# Values estimated by a neural network for known or invented materials (not simulated directly)

Rh2PdTe [P21/c], (100) surface by ML-r2SCAN -> surface formation energy 0.91 J/m2
Sc4Co3Ru [P4/mmm], (112) surface by ML-r2SCAN -> surface formation energy 2.01 J/m2
AlSi$_{8}$As(01-15) surface [R3m] by ML-r2SCAN -> surface formation energy 1.45 J/m2
Os$_{3}$Al$_{2}$Ga$_{2}$Si(1 0 0) surface [P-4n2] by ML-r2SCAN -> surface formation energy 2.26 J/m2